Machine-learning estimates, not calculations

At the ML-r²SCAN+rVV10 level, the La(111) [Fm-3m]/ZnSe(110) [F-43m] interface (remark: this method failed a lab check: work of separation) shows a work of separation of 1.76 J/m².
According to ML-r²SCAN+rVV10, the Ru(10-10) [P63/mmc]/CuAu(110) [P4/mmm] interface has a work of separation of 3.9 J/m².
At the ML-r²SCAN+rVV10 level, the LaRu2(100) [Fd-3m]/FeP2(101) [Pnnm] interface (remark: this method failed a lab check: work of separation) shows a work of separation of 3.82 J/m².
At the ML-r²SCAN+rVV10 level, the Y2C(10-14) [R-3m]/Na(111) [Im-3m] interface shows a work of separation of 0.69 J/m².